compound & symmetry & system & method & remark & result \\
\hline
tetragonal MoO$_{2}$ (100)/tetragonal AcOCl (001) interface & - & - & ML-r2SCAN+rVV10 with HSE06 band edges & this method failed a lab check & electron barrier 3.89 eV \\
Ba2InMoO6 & I4/mmm & - & ML-r2SCAN+U & without LO-TO splitting & highest zone-center phonon 795 cm-1 \\
RhO$_{2}$/Si (110) stack & - & - & ML-r2SCAN with HSE06 band edges & this method failed a lab check & electron barrier 0.57 eV \\
B$_{5}$GeN$_{4}$ & #71 & - & ML-r2SCAN & - & shear modulus 82 GPa \\
scandium copper bismuth selenide (Sc$_{2}$Cu$_{3}$BiSe$_{6}$) & #71 & - & ML-HSE06 & - & estimated band gap 1.18 eV \\
Fe$_{2}$Si$_{6}$Ni$_{3}$Au(012) & #19 & - & ML-r2SCAN & - & surface energy 1.60 J/m2 \\
zirconium ruthenium boride (ZrRu$_{3}$B) & #8 & (110) surface & ML-RPBE & - & adsorption energy of N by RPBE -1.34 eV \\
CaY$_{2}$Si$_{2}$S$_{8}$ & #9 & S vacancy defect (Vac$_{S}$) & ML-HSE06 & further charges may be stable & transition level above valence band (0/-1) 3.36 eV \\
I41/a SrMoO4(001) on F-43m TiNiSn(100) & - & - & ML-r2SCAN+rVV10 with HSE06 band edges & - & valence offset (film less substrate) -4.13 eV \\
intermetallic Sc$_{11}$Rh$_{9}$Co$_{4}$ & #65 & - & ML-r2SCAN & - & formation energy -0.80 eV/atom \\
TaMo3 & I-42m & - & ML-r2SCAN & - & plasma frequency 6.45 eV \\
a-Fe$_{51}$P$_{23}$Si$_{18}$Ta$_{8}$ & - & - & ML-r2SCAN & a learned potential made the glass & formation energy -0.17 eV/atom \\